Calculated results with some random noise added

formula & symmetry & system & theory & remark & result \\
\hline
ZrSiO4 (zirconium orthosilicate) & I41/amd, tetragonal & N_O & approximate hybrid DFT (HSE06) & - & (0/−) thermodynamic transition level above the valence band edge 2.23 eV \\
α-quartz silicon dioxide & - & (Al_Si + Ga_Si) complex & approximate hybrid DFT (HSE06) & - & (0/−) thermodynamic transition level above the valence band edge 1.08 eV \\
monoclinic ZrO2 & P21/c & Al on Zr's site next to Mg on Zr's site & approximate hybrid DFT (HSE06) & the host may rearrange around Al_Zr–Mg_Zr(+2); the host may rearrange around Al_Zr–Mg_Zr(+1) & (2+/+) thermodynamic transition level above the valence band edge 0.33 eV \\
theta-aluminium oxide & C2/m, monoclinic & (F_O + H_i) complex & approximate hybrid DFT (HSE06) & - & (2+/0) thermodynamic transition level above the valence band edge 3.76 eV \\
InGaZnO4 (IGZO) & P2/m, monoclinic & (Al_Ga + O_i) complex, atomically ordered alloy & approximate hybrid DFT (HSE06) & - & (+/0) thermodynamic transition level above the valence band edge 0.44 eV \\
hexagonal gallium(III) nitride & - & (Mg_Ga + Sc_Ga) complex & approximate hybrid DFT (HSE06) & - & (0/−) thermodynamic transition level above the valence band edge -0.53 eV \\
bixbyite In2O3 & Ia-3 & Hf on In's site next to N on O's site & approximate hybrid DFT (HSE06) & - & (2+/+) thermodynamic transition level above the valence band edge 1.58 eV \\
monoclinic HfO2 & P21/c & Sc on Hf's site next to W on Hf's site & approximate hybrid DFT (HSE06) & - & (+/0) thermodynamic transition level above the valence band edge 3.31 eV \\
rutile titania & - & Mg_Ti & approximate hybrid DFT (HSE06) & sensitive to the host's soft mode & (0/2−) thermodynamic transition level above the valence band edge 1.02 eV \\
4H-SiC & P63mc & B on Si's site next to Ga on Si's site & approximate hybrid DFT (HSE06) & - & (−/2−) thermodynamic transition level above the valence band edge 1.07 eV \\
HfZrO4 & Pc & N on O's site next to Ta on Hf's site, an ordered alloy & approximate hybrid DFT (HSE06) & - & (0/−) thermodynamic transition level above the valence band edge 4.53 eV \\
wurtzite aluminum nitride & - & (Ca_Al + Sc_Al) complex & approximate hybrid DFT (HSE06) & - & (0/−) thermodynamic transition level above the valence band edge 1.06 eV \\
cubic gallium(III) arsenide & - & Ga_As & approximate hybrid DFT (HSE06) & - & (+/0) thermodynamic transition level above the valence band edge 0.67 eV \\
β-Ga2O3 & C2/m & Zn on Ga's site next to a vacancy of Ga & approximate hybrid DFT (HSE06) & Zn_Ga–v_Ga(+1) can rearrange into a lower defect; the host may rearrange around Zn_Ga–v_Ga(+1); Zn_Ga–v_Ga can rearrange into a lower defect & (+/0) thermodynamic transition level above the valence band edge 1.46 eV \\
hexagonal La2O3 & P-3m1 & vacancy of O next to a vacancy of O & approximate hybrid DFT (HSE06) & - & (+/0) thermodynamic transition level above the valence band edge 4.44 eV \\
hafnon (hafnium orthosilicate) & - & (V_O + V_O) complex & approximate hybrid DFT (HSE06) & - & (+/0) thermodynamic transition level above the valence band edge 4.44 eV \\
sinoite (disilicon dinitride oxide) & - & (C_N + N_O) complex & approximate hybrid DFT (HSE06) & - & (2+/+) thermodynamic transition level above the valence band edge 0.25 eV \\
diamond cubic Si & Fd-3m & In on Si's site next to Zn on Si's site & approximate hybrid DFT (HSE06) & - & (0/−) thermodynamic transition level above the valence band edge 0.31 eV \\
diamond-cubic germanium & Fd-3m, cubic & (As_Ge + As_Ge) complex & approximate hybrid DFT (HSE06) & - & (+/0) thermodynamic transition level above the valence band edge 1.14 eV \\
zinc blende Si0.5Ge0.5 & - & V_Si, atomically ordered alloy & approximate hybrid DFT (HSE06) & - & (0/−) thermodynamic transition level above the valence band edge 0.48 eV \\
cubic gallium(III) phosphide & - & (Zn_Ga + V_P) complex & approximate hybrid DFT (HSE06) & - & (−/2−) thermodynamic transition level above the valence band edge 1.97 eV \\
rhombohedral LaAlO3 & R-3c & Hf on Al's site next to N on O's site & approximate hybrid DFT (HSE06) & Hf_Al–N_O(+4) has rearranged away from the named sites; Hf_Al–N_O(+4) may not be converged & (4+/2+) thermodynamic transition level above the valence band edge 0.93 eV \\
C (carbon) & Fd-3m, cubic & (Be_C + V_C) complex & approximate hybrid DFT (HSE06) & - & (+/0) thermodynamic transition level above the valence band edge -0.1 eV \\
cubic boron arsenide & F-43m, cubic & (V_As + V_B) complex & approximate hybrid DFT (HSE06) & v_As–v_B(-2) can rearrange into a lower defect; v_As–v_B can rearrange into a lower defect & (2−/3−) thermodynamic transition level above the valence band edge 1.78 eV \\
Cu2O & Pn-3m & Zn on Cu's site next to Zn on Cu's site & approximate hybrid DFT (HSE06) & the host may rearrange around Zn_Cu–Zn_Cu(-1) & (0/−) thermodynamic transition level above the valence band edge 1.76 eV \\
alpha-calcium fluoride & - & (O_F + F_i) complex & approximate hybrid DFT (HSE06) & O_F–F_i(+2) has rearranged away from the named sites; O_F–F_i(+1) has rearranged away from the named sites & (2+/+) thermodynamic transition level above the valence band edge 0.32 eV \\
β-silicon nitride & P63/m, hexagonal & (C_Si + O_N) complex & approximate hybrid DFT (HSE06) & - & (+/0) thermodynamic transition level above the valence band edge 4.08 eV \\
h-boron nitride & P63/mmc, hexagonal & Si_B & approximate hybrid DFT (HSE06) & - & (0/−) thermodynamic transition level above the valence band edge 4.19 eV \\
2H-tungsten disulphide & P63/mmc, hexagonal & (N_S + Nb_W) complex & approximate hybrid DFT (HSE06) & - & (0/−) thermodynamic transition level above the valence band edge -0.03 eV \\
zinc blende ZnS & F-43m, cubic & (H_i + H_i) complex & approximate hybrid DFT (HSE06) & - & (2+/0) thermodynamic transition level above the valence band edge 0.7 eV \\